Surrogate-model predictions

formula	method	remark	result
TiC(100)/KF(100) junction	ML-predicted r²SCAN+rVV10	this method failed a lab check: work of separation	work of interfacial separation 0.3 J m-2
PtTe2(0001)/BaCu2S2(101) junction	ML-predicted r²SCAN+rVV10	this method failed a lab check: work of separation	work of interfacial separation 0.43 J m-2
Pb(111) on MgF2(100)	ML-predicted r²SCAN+rVV10	this method failed a lab check: a work of adhesion's change between two substrates	work of separation (WoS) 0.29 J m-2
Bi(0001)/Pt3Ge2(100) junction	ML-predicted r²SCAN+rVV10	-	work of interfacial separation 1.39 J m-2
TiSi2(111) (Fddd)/CaPdF6(01-12) junction	ML-predicted r²SCAN+rVV10	this method failed a lab check: work of separation	work of interfacial separation 2.8 J m-2
Im-3m Cs(110) on Pm-3m Ti3AlC(100)	ML-predicted r²SCAN+rVV10	-	work of interfacial separation 0.7 J m-2
TiTe2(0001)/As2S3(010) junction	ML-predicted r²SCAN+rVV10	this method failed a lab check: work of separation	work of interfacial separation 0.23 J m-2
Fm-3m HfC(100) on P63/mmc Tb(10-11)	ML-predicted r²SCAN+rVV10	-	work of interfacial separation 2.51 J m-2